# A fitted model's guesses (not calculations)

When Ca<sub>2</sub>MnSb<sub>2</sub> (P6mm) is calculated with ML-r2SCAN shifted to the HSE06 gap, the direct absorption edge (α = 1 μm⁻¹) is 1.65 eV.
When C12H18F4N4Zn (P-1) is calculated with ML-r2SCAN+rVV10 shifted to the HSE06 gap, the direct absorption edge (α = 1 μm⁻¹) is 4.69 eV.